Estimates for ideal, clean interfaces

ML-estimated r2SCAN+rVV10 gives Pm-3m HoTl(111) on P4/nmm TaMoN(001) a W_sep of 1.77 J/m². ML-estimated r2SCAN+rVV10 gives the gold(110)/platinum monogermanide (011) interface a W_sep of 2.02 J/m². ML-estimated r2SCAN+rVV10 gives the bismuth ruthenate (100)/Ta3Al2C(100) interface a W_sep of 4.7 J/m². ML-estimated r2SCAN+rVV10 predicts that the lithium(111)/BaAgSb(0001) interface (remark: this method failed a lab check: work of separation) has a W_sep of 0.91 J/m². ML-estimated r2SCAN+rVV10 gives the lithium(100)/cobalt monogermanide (110) interface a W_sep of 2.25 J/m². ML-estimated r2SCAN+rVV10 predicts that R-3m Bi(01-12) on I4/mcm TlInSe2(110) (remark: this method failed a lab check: work of separation) has a W_sep of 0.54 J/m². ML-estimated r2SCAN+rVV10 predicts that I4mm Pb2ZrTiO6(100) [perovskite (110)] on F-43m GaAs(100) has a W_sep of 1.51 J/m². ML-estimated r2SCAN+rVV10 predicts that the SrPd2(100)/AuZn(111) interface has a W_sep of 2.61 J/m².